Estimates, from a fitted model

For each compound: ML-estimated band gap [eV]; ML-estimated Debye temperature [K]
rubidium yttrium scandium sulfide RbYSc<sub>2</sub>S<sub>5</sub> is 2.2, 320
cesium tantalum oxide CsTaO<sub>3</sub> (R-3c) is 3.8, 287
europium scandium thallium sulfide EuScTlS<sub>3</sub> is 1.5, 238
La<sub>4</sub>InPS<sub>9</sub> is 2.4, 272
CuGeSe<sub>2</sub> is 1.3, 240
Rb<sub>0.1</sub>K<sub>0.9</sub>Cu<sub>2</sub>BiS<sub>3</sub> is 1.3, 218
zinc cadmium mercury sulfide ZnCd<sub>2</sub>Hg<sub>2</sub>S<sub>5</sub> is 1.7, 202
KSr<sub>3</sub>Ca<sub>4</sub>V<sub>7</sub>Cu<sub>3</sub>O<sub>28</sub> (P6<sub>3</sub>mc) is 2.2, 415